We used a machine-learned model to estimate what the named method would give for every value below; these are not calculations or measurements. Some random noise has been added.

Method: ML-r2SCAN+rVV10; property: separation energy per unit area (after relaxation, impurity kept on the side that minimizes the energy); structure: Sn(100) in contact with FeB-type HfSi(210) across an interface containing 1/3 ML of Zr (remark: this method has passed no lab check, and failed one on pairs that react); value: 2.0 J/m2.
We report the ML-HSE06 defect-pair binding energy (all species neutral, positive for attraction) for a single Cu adatom and a vacancy left by a missing Mo atom in adjacent positions in the monolayer MoSe2 lattice as 3.5 eV.
For the nearest-neighbour configuration of a single Al interstitial and an interstitial Ag atom in SrTiO3, we find the ML-HSE06 binding energy (drop in energy from two distant neutral defects to one neutral pair) to be 0.4 eV.
In ML-r2SCAN+rVV10, the film-substrate work of separation (including relaxation, with the impurity remaining on the surface where it is more stable) associated with CuAl2-type Ni2B(101) coated with Pt(111), with F at an areal density of 4.2 nm^-2 at the boundary (remark: this method has passed no lab check, and failed one on pairs that react) is 2.3 J/m2.
Going by ML-r2SCAN, the best-site segregation energy for Zn substituting for Ge where CaSi meets Ge(001) (remark: an idealized interface) should be -1.12 eV.
The predicted binding energy (cost of moving the two defects far apart, all species neutral) for S at a site normally held by O as a nearest neighbour of Sr on the Zr sublattice in ZrSiO4 (I41/amd), using ML-HSE06, is 1.2 eV.
For an extra Pt atom between lattice sites at the interface between amorphous HfO2 and Si3Ge(001) (remark: an idealized interface; a learned potential made the glass), the ML-r2SCAN segregation energy (final minus initial energy as the dopant leaves the semiconductor interior for the best interface site) is -0.80 eV.
Within the ML-r2SCAN+rVV10 approximation, the separation energy per unit area (after relaxation, impurity kept on the side that minimizes the energy) for the Pt(111)/corundum-type Al2O3(0001) interface after the addition of a sheet density of 5.1e14 B atoms per cm² (remark: this method failed a lab check: a work of adhesion's change between two substrates) takes the value about 2.56 J/m².
ML-HSE06 puts the binding energy for a complex of substitutional Mg on the Ge site and an interstitial Co atom at nearest-neighbour separation in germanium (remark: all defects neutral) at about 1.6 eV.
The ML-r2SCAN+rVV10 prediction for the separation energy per unit area (after relaxation, impurity kept on the side that minimizes the energy) of ZrO2(111) (baddeleyite structure) coated with In(101), with 6.1 atoms of F per square nanometre at the boundary (remark: this method failed a lab check: a work of adhesion's change between two substrates) is 1.6 J/m2.
